Rough figures, taken from calculations and perturbed at random

When Zr on Ga's site next to a vacancy of O in beta-Ga2O3 (C2/m) is calculated with approximate HSE (remark: at or just beyond a band edge in HSE06), the (-/0) acceptor level above the valence band is 4.16 eV. We ran approximate HSE on a vacancy–Mo defect pair (VW–MoW) in 2H-tungsten diselenide (P63/mmc, no. 194) and found that its (2-/-) double acceptor level above the valence band is 1.05 eV. We ran approximate HSE on a Sc–La defect pair (ScZr–LaZr) in monoclinic zirconia (P21/c, no. 14) (remark: the host may rearrange around La_Zr–Sc_Zr(+1); a lower state of La_Zr–Sc_Zr(+1) may be missing; the host may rearrange around La_Zr–Sc_Zr(0)) and found that its (0/+) donor level above the valence band is 0.16 eV. When a vacancy of O next to interstitial H in HfSiO4 (I41/amd) is calculated with approximate HSE (remark: the atom fills the vacancy), the (-/+) transition level above the valence band is 5.39 eV. When a Mg–Ge defect pair (MgSi–GeSi) in low quartz (silica) is calculated with approximate HSE (remark: the host may rearrange around Ge_Si–Mg_Si(+2); the host may rearrange around Ge_Si–Mg_Si(+1)), the (+/2+) double donor level above the valence band is 0.72 eV. We ran approximate HSE on N on O's site next to Si on Hf's site in monoclinic HfO2 (P21/c) and found that its (2+/3+) triple donor level above the valence band is 2.44 eV. We ran approximate HSE on a silicon–carbon divacancy (VSi–VC) in 4H-silicon carbide and found that its (-/0) acceptor level above the valence band is 2.29 eV. We ran approximate HSE on an In–Au defect pair (InSi–AuSi) in silicon-I and found that its (-/0) acceptor level above the valence band is 0.96 eV. When a H–P defect pair (H_i–P_Ge) in alpha-quartz germanium dioxide (P3121, no. 152) is calculated with approximate HSE (remark: the host may rearrange around P_Ge–H_i(0)), the (0/2+) transition level above the valence band is 4.26 eV. We ran approximate HSE on an O–Al defect pair (O_i–Al_Y) in C-type yttrium oxide and found that its (0/2+) transition level above the valence band is 1.41 eV. We ran approximate HSE on a Mg–Al defect pair (MgSi–AlSi) in β-silicon nitride and found that its (2-/-) double acceptor level above the valence band is 1.39 eV. When a H–O defect pair (H_i–O_P) in 3C-gallium phosphide is calculated with approximate HSE, the (0/2+) transition level above the valence band is 0.81 eV.